Surrogate-model predictions

ferroelectric orthorhombic HfO2, single Ag atom replacing Hf as a nearest neighbour of Sc occupying one Hf site by surrogate HSE06 (remark: shallow levels aren't counted) → ε(-2/-3) measured down from the conduction band edge 4.18 eV
beta-Ga2O3 (space group C2/m), Sb on Ga's site next to Ti on Ga's site by surrogate HSE06 (remark: shallow levels aren't counted) → CBM-referenced depth of ε(+1/0) 0.52 eV
monoclinic ZrO2 (space group P21/c), arsenic substituting for oxygen paired with substitutional lithium on the zirconium sublattice by ML-predicted HSE06 (remark: shallow levels aren't counted) → 0/-2 thermodynamic level below the CBM 2.06 eV